{"compound": "NiZn2Ga", "space_group": "Cmcm", "method": "ML-DFT-r2SCAN", "E_coh per atom [eV per atom]": 2.79}